* Zn$_{2}$Pd$_{2}$Ca (1 0 5) [I4/mmm, no. 139]: ML-r2SCAN electron work function 3.54 eV
* ordered Mg$_{0.2}$Zn$_{0.8}$Se [P3m1, no. 156], point defect V$_{Se}$, in the growth regime where the defect forms most readily: ML-r2SCAN with HSE06 band edges (remark: further charges may be stable) formation energy ΔE$_{f}$ with the Fermi level at the center of the bandgap 1.81 eV
* Tl$_{2}$AlAsF$_{8}$ [Pmmn, no. 59]: ML-r2SCAN+rVV10 bulk modulus K 30.8 GPa
* Be$_{2}$Mg$_{4}$Sr$_{3}$N$_{6}$ [C2/m, no. 12], point defect Sr$_{i}$: ML-r2SCAN with HSE06 band edges (remark: further charges may be stable) (0/−) level relative to the valence band maximum 2.77 eV
* SnTiF$_{6}$ (0 0 1) [C2/m, no. 12], from the bulk band edges: ML-r2SCAN valence band maximum below the vacuum level 7.36 eV
* Ga$_{2}$Si [C2, no. 5]: ML-PBEsol rigidity modulus 36.3 GPa
* monolayer WSSe (S side down) on Co(10-10): ML-r2SCAN+rVV10 unrelaxed W$_{sep}$ 1.12 J/m²
* Ga$_{0.5625}$Al$_{0.4375}$As/Mg$_{0.0625}$Zn$_{0.9375}$Se heterojunction, pseudomorphic on GaP(001): ML-HSE06+SOC (remark: this method failed a lab check) conduction band discontinuity ΔE$_{c}$ (positive if higher in Zn$_{0.9375}$Mg$_{0.0625}$Se) -0.07 eV
* amorphous arsenic-selenium-sulfur (23 at.% As, 16 at.% Se and 61 at.% S): ML-r2SCAN+rVV10 (remark: a learned potential made the glass) formation energy per atom 0.02 eV per atom
* SrZn3O4 [Cm]: ML-r2SCAN κ$_{L}$ (avg., isotopically pure, 300 K, r2SCAN-BTE) 5.0 W/m-K
* Sc$_{6}$CO$_{3}$N$_{2}$ [P4/nbm, no. 125]: ML-r2SCAN predicted band gap 0.00 eV
* SnCu$_{2}$Dy$_{2}$ [P4/mbm, no. 127]: ML-r2SCAN (remark: 4f levels left out) predicted band gap 0.00 eV